# Output of a DFT surrogate for materials that may not exist

With ML-r2SCAN+rVV10 shifted to the HSE06 gap, we obtain for Na2PaI4Cl2 (space group C2/m) an onset of direct absorption at 1 per μm of 4.32 eV.

With ML-r2SCAN+rVV10 shifted to the HSE06 gap, we obtain for BrCaCl₂Rb (space group P4mm) an onset of direct absorption at 1 per μm of 6.30 eV.

With ML-r2SCAN+rVV10 shifted to the HSE06 gap, we obtain for C7H20FO2PSi2 (space group P4/nmm) an onset of direct absorption at 1 per μm of 6.53 eV.

Calculations on Ge3Te2Cl2 (space group C2/m) with ML-r2SCAN shifted to the HSE06 gap with spin–orbit coupling yield an onset of direct absorption at 1 per μm of 1.08 eV.

With ML-r2SCAN shifted to the HSE06 gap, we obtain for Ba₈Li₇O₃₈U₇V (space group I4̄3m) an onset of direct absorption at 1 per μm of 3.08 eV.

With ML-r2SCAN shifted to the HSE06 gap, we obtain for Al₂As₉B₆Cu₂Si₄ (space group R3̄m) an onset of direct absorption at 1 per μm of 1.50 eV.

Calculations on CdF₈Fe₂ (space group I4̄2m) with ML-r2SCAN+U shifted to the HSE06 gap yield an onset of direct absorption at 1 per μm of 5.31 eV.

Calculations on H₈MnN₄S₄Sb₂ (space group C2/c) with ML-r2SCAN+rVV10 shifted to the HSE06 gap yield an onset of direct absorption at 1 per μm of 2.48 eV.

With ML-r2SCAN shifted to the HSE06 gap, we obtain for Ag₂O (space group Fd3̄m) an onset of direct absorption at 1 per μm of 2.63 eV.

With ML-r2SCAN+rVV10 shifted to the HSE06 gap, we obtain for Ba3NbAs3O (space group Cm) an onset of direct absorption at 1 per μm of 1.64 eV.

With ML-r2SCAN+rVV10 shifted to the HSE06 gap, we obtain for CuSSrTe₂Y (space group C2/c) an onset of direct absorption at 1 per μm of 1.94 eV.

Calculations on CaCrO₄Y (space group I4mm) with ML-r2SCAN+U shifted to the HSE06 gap yield an onset of direct absorption at 1 per μm of 4.66 eV.

With ML-r2SCAN+rVV10 shifted to the HSE06 gap, we obtain for K2PbCeS4 (space group P2/m) an onset of direct absorption at 1 per μm of 1.74 eV.

Calculations on BaCu2SnSe4 (space group P4/mbm) with ML-r2SCAN+rVV10 shifted to the HSE06 gap yield an onset of direct absorption at 1 per μm of 1.58 eV.

With ML-r2SCAN+rVV10 shifted to the HSE06 gap, we obtain for SrCa5Br12 (space group C2/m) an onset of direct absorption at 1 per μm of 5.94 eV.

Calculations on Cs₂NbSe₄ (space group P4̄2₁m) with ML-r2SCAN+rVV10 shifted to the HSE06 gap yield an onset of direct absorption at 1 per μm of 2.02 eV.